Machine-learning estimates, not calculations

crystal, theory, remark, W_sep [J/m²]
cubic iridium (111) with a cubic LaZn (110) overlayer, ML-r²SCAN+rVV10, -, 4.03
rhombohedral copper aluminum oxide (01-12) with a monoclinic SrBi2O4 (100) overlayer, ML-r²SCAN+rVV10, -, 0.63
Pa-3 PdSb2(110) on P42/mnm IrO2(100), ML-r²SCAN+rVV10, -, 1.94
B2 PrCd (111) with a tetragonal yttrium disilicide (001) overlayer, ML-r²SCAN+rVV10, -, 2.22
tetragonal trinickel phosphide (110) with a cubic ZrRh3 (100) overlayer, ML-r²SCAN+rVV10, -, 3.65
orthorhombic Ag3Sn (100) with a tetragonal Mo3B2 (100) overlayer, ML-r²SCAN+rVV10, -, 2.72
cubic sodium fluoride (100) with a cubic iron (100) overlayer, ML-r²SCAN+rVV10, this method failed a lab check: work of separation, 0.23
cubic BaMoO3 (110) with a cubic SrTl (110) overlayer, ML-r²SCAN+rVV10, -, 1.76
orthorhombic CaAg (001) with a cubic TiIr3 (110) overlayer, ML-r²SCAN+rVV10, -, 3.31
Y(0001) on RhSi(001) (FeSi structure), ML-r²SCAN+rVV10, "this method has passed no lab check, and failed one on pairs that react", 3.4
Im-3m W(100) on Pnma SrNbO3(010), ML-r²SCAN+rVV10, -, 3.16
In(101) on NaTaO3(120) (orthorhombic perovskite structure), ML-r²SCAN+rVV10, this method failed a lab check: a work of adhesion's change between two substrates, 0.45